LaScZnIn2 (P4/mbm); ML-r2SCAN meta-GGA; estimated energy gap: 0.00 eV
Fe₃RhAs₄ (Pm, no. 6); ML-r2SCAN meta-GGA; ωp: 1.78 eV